Estimated by a model fitted to DFT

We ran surrogate r²SCAN+rVV10 on NiB(111) deposited on Cr₂AlC(0001) and found that its work of separation is 5.19 J/m².
When MoSi₂(001) deposited on NdSF(001) is calculated with surrogate r²SCAN+rVV10 (remark: this method failed a lab check: work of separation), the work of separation is 1.09 J/m².